# Approximate values from a learned model for possibly hypothetical materials (not calculations)

Calculations on SiSb2Se6 (2L) with ML-r2SCAN+rVV10 (remark: this method failed a lab check) yield an energy per unit area required to separate the layers of 0.287 J/m2. With ML-r2SCAN+rVV10, we obtain for Cs3KNa2As2 in P3m1 a hole effective mass of 3.2 m_e. With ML-GGA-PBEsol, we obtain for W2ZrC3 in P-3m1, trigonal a room-temperature resistivity of 35.7 μΩ-cm. With ML-r²SCAN, we obtain for amorphous aluminum strontium silicon titanium oxynitride (Al0.32Sr0.28Si0.25Ti0.15O0.88N0.453) (remark: a learned potential made the glass) a predicted bandgap with tail states of 2.60 eV. Calculations on CsLuMo2O8 in P2/c with ML-r²SCAN yield a static dielectric constant κ of 10.3. With ML-r²SCAN, we obtain for PB in P21/c, monoclinic a B0 of 151 GPa. Calculations on the (0001) facet of La2SrSi2O8 in R-3m, rhombohedral (from the bulk band edges) with ML-HSE yield an ionisation energy of 5.28 eV. Calculations on the (10-6) surface of ScHf4N6 in C2/m with an ML model of the study of adsorption in HSE06+D4 (starting from r2SCAN's structures) yield a chlorine adsorption energy E_ads at the HSE06-D4 level of -2.21 eV. Calculations on the La2O3(0001) (A-type sesquioxide structure)/NiAl(110) interface with ML-r2SCAN+rVV10 with HSE06 band edges yield an electron barrier height of 1.98 eV. Calculations on an As vacancy (Vac_As) in GaV7MgAsSeS8 in R32, rhombohedral with ML-DD-RSH-CAM (remark: further charges may be stable) yield a (+1/0) defect level above the top of the valence band of 0.56 eV. With ML-r2SCAN+U, we obtain for PuPbKI6 in P312, trigonal a predicted bandgap of 1.70 eV. Calculations on amorphous Mg0.51Sn0.41Al0.08Ox with ML-r2SCAN+rVV10 (remark: a learned potential made the glass) yield a density (d) of 4.93 g/cm^3.